crystal  space group  case  theory  remark  (+1/0) level relative to the valence band maximum [eV]
monoclinic Sc3Al5O12  C2, no. 5  O_i defect  ML-r2SCAN with HSE06 band edges  further charges may be stable  1.2
tetragonal SrTiN2  P4/nmm, no. 129  Nb_Ti defect  ML-r2SCAN with HSE06 band edges  further charges may be stable  2.0
monoclinic AlBN2  P2_1/c, no. 14  C_N defect  ML-DD-RSH-CAM  further charges may be stable  0.9
alpha-SrAl2O4  -  Li_Sr defect  ML-DD-RSH-CAM  further charges may be stable  1.1
BaWS4  I41/a  S vacancy  ML-HSE06 hybrid DFT  further charges may be stable  1.4
cubic Mg4P6N12S  I-43m, no. 217  Se_S defect  ML-HSE06 hybrid DFT  further charges may be stable  0.8
cubic Mg3N2  Ia-3, no. 206  As_N defect  ML-r2SCAN with HSE06 band edges  further charges may be stable  0.8
monoclinic K3BAs2  C2/c, no. 15  H_i defect  ML-DD-RSH-CAM  further charges may be stable  1.1
Sc3IrO6  R-3  interstitial Sc  ML-HSE06 hybrid DFT  further charges may be stable  1.5
Ca2Al2O5  P21/m  O vacancy  ML-r2SCAN with HSE06 band edges  further charges may be stable  3.8
Sr2InAlO5  Pbcn  Al vacancy  ML-DD-RSH-CAM  further charges may be stable  2.1
orthorhombic MgTi2O5  Cmcm, no. 63  Nb_Ti defect  ML-r2SCAN with HSE06 band edges  further charges may be stable  4.0
tetragonal AgHg2GaS4  I-42m, no. 121  La_Hg defect  ML-r2SCAN with HSE06 band edges  further charges may be stable  1.2
BaCuScTe2Se  Cmcm  Zn on Cu's site  ML-r2SCAN+rVV10 with HSE06 band edges  further charges may be stable  1.0
hexagonal Zn3BiPO7  P6_3mc, no. 186  V_O defect  ML-r2SCAN with HSE06 band edges  further charges may be stable  2.5
monoclinic Zn2Zr3Se8  C2/m, no. 12  Nd_Zn defect  ML-DD-RSH-CAM  further charges may be stable; 4f levels left out  1.2
columbite-type MgNb2O6  -  W_Nb defect  ML-DD-RSH-CAM  further charges may be stable  4.5
orthorhombic Ba2MgBiSb  Cmc2_1, no. 36  Pb_Bi defect  ML-HSE06 hybrid DFT  further charges may be stable  0.0
hexagonal ordered Sc0.5Ga0.5N  P6_3mc, no. 186  Ni_Ga defect  ML-r2SCAN with HSE06 band edges  further charges may be stable  0.6
CuAu-ordered CuAlS2  -  Y_Al defect  ML-HSE06 hybrid DFT  further charges may be stable  0.0
rhombohedral Sr6Zn2HgBi6O24  R-3m, no. 166  Hg_i defect  ML-HSE06 hybrid DFT  further charges may be stable  1.2
monoclinic CaTaF7  P2_1/m, no. 11  W_Ta defect  ML-DD-RSH-CAM  further charges may be stable  6.0
triclinic Ba(AsF6)2  P1, no. 1  O_As defect  ML-r2SCAN+rVV10 with HSE06 band edges  further charges may be stable  2.1
monoclinic Cu2CdGeTe3S  Cm, no. 8  Ni_Ge defect  ML-HSE06 hybrid DFT  further charges may be stable  0.0
Ba2CaBi2  Ibam  Bi vacancy  ML-DD-RSH-CAM  further charges may be stable  1.1
monoclinic PdSe2O5  C2/c, no. 15  F_O defect  ML-r2SCAN+rVV10 with HSE06 band edges  further charges may be stable  1.7
monoclinic Li5PaO5  C2/m, no. 12  O_i defect  ML-HSE06 hybrid DFT  further charges may be stable  0.6
orthorhombic Zn2VN3  Cmc2_1, no. 36  Ni_Zn defect  ML-HSE06 hybrid DFT  further charges may be stable  0.6
tetragonal K2Li4Be2O5  P4_2/mnm, no. 136  Li_i defect  ML-r2SCAN with HSE06 band edges  further charges may be stable  5.3
ZnSnP2  I-42d  Co on Sn's site  ML-r2SCAN with HSE06 band edges  further charges may be stable  0.2
ZrO2  I41/amd  V on Zr's site  ML-r2SCAN with HSE06 band edges  further charges may be stable  2.5
tetragonal AgBe2GaO4  I-42m, no. 121  Cu_Be defect  ML-r2SCAN with HSE06 band edges  further charges may be stable  0.6